Crystal & Symmetry & System & Method & Remark & Result \\
\hline
V5Si3 & P63/mcm & V and Si on each other's sites, charge: 0 & ML-r2SCAN meta-GGA & - & site-exchange energy for two neighboring atoms 3.10 eV \\
amorphous N80Zr20 oxynitride with 33% N & - & - & ML-r²SCAN+rVV10 & a learned potential made the glass & Young's modulus 49.0 GPa \\
Ga$_3$PO$_7$(11$\bar{2}$0) on a WSe$_2$(0001) substrate, coincidence cell 2 & - & - & ML-r²SCAN+rVV10 with HSE06 band edges & - & valence band offset E$_v$(film) − E$_v$(substrate) -2.95 eV \\
KW2Na4Te5 & P2/c & - & ML-HSE06+D3 & - & formation energy -0.63 eV/atom \\